Estimated by a model fitted to DFT

crystal & theory & remark & interfacial work of separation [J m-2] \\
\hline
Pnma PdGe(101)/P42/mnm MgF2(110) interface & ML-estimated r²SCAN+rVV10 & this method failed a lab check: work of separation & 0.49 \\